A fitted model's guesses for real and hypothetical materials (not simulated directly).

formula	space group	theory	result
LiBaN<sub>2</sub>(111) slab	Amm2, No. 38	an ML model of the study of adsorption in HSE06+D4 (starting from r²SCAN's structures)	adsorption energy of nitrogen from HSE06 with the D4 dispersion correction 0.4 eV
Zr<sub>2</sub>Mn<sub>2</sub>PtAu(211) slab	P4/mmm, No. 123	ML-RPBE	N adsorption energy (RPBE) -1.8 eV